# Surrogate-model predictions (not first-principles results)

crystal; space group; system; method; remark; result
NbRh3 on AlGaAs2(001); -; -; ML-DFT (r2SCAN); -; specific interfacial energy 0.6 J/m^2
C₆H₄N₂O₄; P2₁/c, No. 14; (0 1 0) face, from the bulk band edges; ML-DFT (r2SCAN); -; VBM depth below vacuum 6.5 eV
CdF₈H₁₈Ni₃Rb₃Y₅; P3̄1c, No. 163; -; ML-DFT (r2SCAN); -; effective mass of a hole (m*h) 1.3 mₑ
CaEu₂NbO₆; P2₁/c, No. 14; -; ML-DFT (r2SCAN); -; bulk modulus 139 GPa
a-P₀.₈Ti₀.₁₂Y₀.₀₈O₁.₂₈N₀.₇₂; -; -; ML-hybrid DFT (HSE06); a learned potential made the glass; estimated Eg (with band tails) 3.2 eV
Cl₈H₂RbSb; P1̄, No. 2; vacancy on the H sublattice; ML-hybrid DFT (HSE06); further charges may be stable; (0/−) thermodynamic transition level above the valence band edge 2.3 eV
inverse perovskite AlNSc₃; -; Al and Sc on each other's sites, charge: 0; ML-DFT (r2SCAN); -; swap energy ΔE_swap for two nearby atoms 4.7 eV
ordered SrSe₀.₈S₀.₂; Immm, No. 71; vacancy on the Se sublattice; ML-DD-RSH-CAM; further charges may be stable; (+/0) thermodynamic transition level above the valence band edge 3.1 eV
Rh(111) on top of PbWO₄(101); -; -; ML-r2SCAN+rVV10 with HSE06 band edges; -; ΦBn 2.2 eV
Al₄O₂₄Sb₄SiTi₃; Cmm2, No. 35; -; ML-r2SCAN+rVV10; -; bulk modulus 237 GPa
Mg₂SiTe₄; Pnma, No. 62; (1 0 1) face; ML-r2SCAN+rVV10; -; γ_surf 0.4 J/m^2
a-(Ta₂O₅)₀.₄₈₂(Y₂O₃)₀.₃₀₄(TiO₂)₀.₂₁₄; -; -; ML-DFT (r2SCAN); a learned potential made the glass; E_form -3.1 eV per atom
C₂₆H₃₀Co₂N₁₆O₆; P1̄, No. 2; -; ML-r2SCAN+rVV10; -; shear modulus G 7 GPa
Li(110) on top of B-terminated HfB₂(0001); -; -; ML-r2SCAN+rVV10; this method failed a lab check; W_sep 3.9 J/m^2
Li(100) (Im3̄m)/Mg(0001) (P6₃/mmc) interface; -; -; ML-r2SCAN+rVV10; this method failed a lab check; W_sep 1.1 J/m^2
amorphous In56As44 oxide; -; -; ML-r2SCAN+rVV10; a learned potential made the glass; E_form -1.8 eV per atom
Au(111) on top of W₂C(101); -; -; ML-r2SCAN+rVV10; this method failed a lab check; W_sep 3.0 J/m^2
As₂Ni₄Tm; P4₂/mnm, No. 136; -; ML-DFT (r2SCAN); -; free-carrier plasma frequency 2.9 eV
Ba₄Mn₃NiO₁₃S; Pnma, No. 62; (1 0 3) face; an ML model of the study of adsorption in HSE06 (starting from r2SCAN's structures); -; Ead of H using HSE06 -1.4 eV
AcNaO₈W₂; I4̄, No. 82; -; ML-DFT (r2SCAN); -; ΔHf -2.8 eV per atom
Ge₃Hf₂Ta₄; Imm2, No. 44; (1 0 0) face; ML-RPBE; -; RPBE adsorption energy of CO -2.6 eV
Sn(100) (I4₁/amd)/Cu₂ZnGeSe₄(001) (I4̄2m), lattice match 2; -; -; ML-r2SCAN+rVV10 with HSE06 band edges; this method failed a lab check; ΦBn 0.1 eV
Pb(111) on MgO(001) (rock salt structure); -; -; ML-r2SCAN+rVV10 with HSE06 band edges; -; ΦBn 3.7 eV
As₉Ga₈In; Pnnm, No. 58; -; ML-DFT (r2SCAN); -; isotropic average of the lattice thermal conductivity tensor at 300 K without isotopic disorder (phonon Boltzmann equation, r2SCAN meta-GGA) 18 W m-1 K-1
RbF(100) (Fm3̄m)/GeO₂(100) (P4₂/mnm) heterointerface; -; -; ML-r2SCAN+rVV10 with HSE06 band edges; -; VBM of RbF relative to GeO₂ 1.8 eV
AlAs; F4̄3m, No. 216; Ti substitutional on Al; ML-DD-RSH-CAM; further charges may be stable; (0/−) thermodynamic transition level above the valence band edge 1.7 eV
Zr3Pd12Al; P4/mmm; -; ML-DFT (r2SCAN); -; free-carrier plasma frequency 2.7 eV
AgF₆Zr; P1̄, No. 2; -; ML-DFT (r2SCAN); -; me* 22 mₑ
La₂Pt₂Sn; P4/mbm, No. 127; -; ML-DFT (r2SCAN); -; shear modulus G 31 GPa
Sb in Cu at 750 K; -; -; ML-DFT (r2SCAN); -; Gibbs free energy of grain boundary segregation -0.7 eV
Br₅In₂Y; C2/m, No. 12; (2 0 1̄) face; ML-DFT (r2SCAN); -; γ_surf 0.1 J/m^2
AcH₄Mn; P4/nmm, No. 129; -; ML-DFT (r2SCAN); -; ΔHf -0.5 eV per atom